{"formula": "hexagonal Pd2Ce2Li2Se3S3", "sg": "P63mc", "xc": "ML-r2SCAN+rVV10", "luminous transmittance of a 10 nm thick film [%]": 61.6}
{"formula": "orthorhombic SnGa2Fe", "sg": "Pnma", "xc": "ML-r²SCAN", "luminous transmittance of a 10 nm thick film [%]": 12.6}
{"formula": "orthorhombic Pb3Rh14Ru3Ag7O38", "sg": "Pmmn", "xc": "ML-r²SCAN", "luminous transmittance of a 10 nm thick film [%]": 49.8}
{"formula": "rhombohedral Cu3Te8", "sg": "R-3", "xc": "ML-r²SCAN", "luminous transmittance of a 10 nm thick film [%]": 23.7}
{"formula": "Zr3NiO", "sg": "Cmcm", "xc": "ML-r²SCAN", "luminous transmittance of a 10 nm thick film [%]": 23.9}
{"formula": "orthorhombic Au2Pd5Y", "sg": "Immm", "xc": "ML-r²SCAN", "luminous transmittance of a 10 nm thick film [%]": 24.1}
{"formula": "tetragonal Zn4Ca2Sr", "sg": "P42/mnm", "xc": "ML-r²SCAN", "luminous transmittance of a 10 nm thick film [%]": 38.2}
{"formula": "tetragonal Hf4Ag2Y", "sg": "I4/mmm", "xc": "ML-r²SCAN", "luminous transmittance of a 10 nm thick film [%]": 22.7}
{"formula": "Sc3CuAl3Zn2", "sg": "P-62m", "xc": "ML-r²SCAN", "luminous transmittance of a 10 nm thick film [%]": 24.4}
{"formula": "monoclinic Hf2AsTe2", "sg": "P21/m", "xc": "ML-r2SCAN+rVV10", "luminous transmittance of a 10 nm thick film [%]": 38.8}
{"formula": "tetragonal ReIr2B2", "sg": "P4/mbm", "xc": "ML-r²SCAN", "luminous transmittance of a 10 nm thick film [%]": 18.4}
{"formula": "orthorhombic CuCo4La", "sg": "Cmmm", "xc": "ML-r²SCAN", "luminous transmittance of a 10 nm thick film [%]": 21.1}
{"formula": "rhombohedral WCo3Hf2", "sg": "R-3m", "xc": "ML-r²SCAN", "luminous transmittance of a 10 nm thick film [%]": 15.8}
{"formula": "orthorhombic Pt2Ru3W3", "sg": "Pmmm", "xc": "ML-r²SCAN", "luminous transmittance of a 10 nm thick film [%]": 10.1}
{"formula": "orthorhombic NGa2Sn", "sg": "Pmmn", "xc": "ML-r²SCAN", "luminous transmittance of a 10 nm thick film [%]": 18.9}
{"formula": "orthorhombic AuCu2Al3Ti2Ta", "sg": "Imma", "xc": "ML-r²SCAN", "luminous transmittance of a 10 nm thick film [%]": 23.8}
{"formula": "orthorhombic IrTi3", "sg": "Immm", "xc": "ML-r²SCAN", "luminous transmittance of a 10 nm thick film [%]": 18.6}
{"formula": "monoclinic AuCuV2", "sg": "P21/m", "xc": "ML-r²SCAN", "luminous transmittance of a 10 nm thick film [%]": 16.7}
{"formula": "orthorhombic In3Cu4Sc2", "sg": "Cmce", "xc": "ML-r²SCAN", "luminous transmittance of a 10 nm thick film [%]": 32.3}
{"formula": "La3P3Pd2Al", "sg": "P-62m", "xc": "ML-r²SCAN", "luminous transmittance of a 10 nm thick film [%]": 31.7}
{"formula": "monoclinic Rh4GeSb3", "sg": "Pm", "xc": "ML-r²SCAN", "luminous transmittance of a 10 nm thick film [%]": 20.9}
{"formula": "tetragonal SnHf3La20P16", "sg": "P-4", "xc": "ML-r2SCAN+rVV10", "luminous transmittance of a 10 nm thick film [%]": 47.5}
{"formula": "hexagonal SnAl5LaBa4", "sg": "P-6m2", "xc": "ML-r²SCAN", "luminous transmittance of a 10 nm thick film [%]": 24.6}
{"formula": "hexagonal Zn3Rh2Pd4", "sg": "P-6m2", "xc": "ML-r²SCAN", "luminous transmittance of a 10 nm thick film [%]": 23.3}